Estimates for ideal, clean interfaces

Compound, Theory, Remark, Work of separation W_sep [J/m²]
tetragonal TiSb2(112)/α-Mg3Sb2(01-11) interface, ML-estimated r2SCAN+rVV10, this method failed a lab check: work of separation, 0.78
tetragonal TiAl3(101)/cubic NaCl(100) interface, ML-estimated r2SCAN+rVV10, this method failed a lab check: work of separation, 0.29
cubic V3Sb(100)/β-W(100) interface, ML-estimated r2SCAN+rVV10, -, 5.83
V(110)/Ta-terminated CuAl2-structured Ta2B(001), ML-estimated r2SCAN+rVV10, "this method has passed no lab check, and failed one on pairs that react", 5.01
hexagonal ZrB2(10-11)/cubic SiC2N4(111) interface, ML-estimated r2SCAN+rVV10, this method failed a lab check: work of separation, 1.85
monoclinic ZrTe3(001)/ε-GaSe(0001) interface, ML-estimated r2SCAN+rVV10, this method failed a lab check: work of separation, 0.22
P4/mbm YB4(001) on P4/nmm ZrS(001), ML-estimated r2SCAN+rVV10, -, 1.49
Pt(111) on Ta-ended Ta2N(10−11) (ε-Fe2N structure), ML-estimated r2SCAN+rVV10, "this method has passed no lab check, and failed one on pairs that react", 5.74
orthorhombic InS(100)/tetragonal Bi2OS2(001) interface, ML-estimated r2SCAN+rVV10, -, 0.33
Cmcm ZrSi2(010) on Pm-3m TmMg(110), ML-estimated r2SCAN+rVV10, -, 3.22
cubic LaRh2(111)/monoclinic Nb2Se(100) interface, ML-estimated r2SCAN+rVV10, -, 2.12
orthorhombic Ir2Si(010)/hexagonal Hf(10-10) interface, ML-estimated r2SCAN+rVV10, -, 5.06
cubic ZrIr3(100)/cubic YMg(111) interface, ML-estimated r2SCAN+rVV10, -, 4.15
cubic Ge(110)/NaCl-type NaH(100) interface, ML-estimated r2SCAN+rVV10, -, 0.53
hexagonal Ti2GaC(10-10)/α-W(110) interface, ML-estimated r2SCAN+rVV10, -, 3.34
rock-salt TbAs(100)/tetragonal Ba2ZnN2(101) interface, ML-estimated r2SCAN+rVV10, this method failed a lab check: work of separation, 0.78